# Learned estimates of DFT results for possibly hypothetical materials (not first-principles results)

GaAc3O6(130) slab [Cmc21], from the bulk band edges by ML-DFT-HSE06 => IP 5.3 eV
La3Y2Sb10Rh5 [C2/m] by ML-DFT-r2SCAN (remark: without LO-TO splitting) => top zone-centre optical mode 224 cm^-1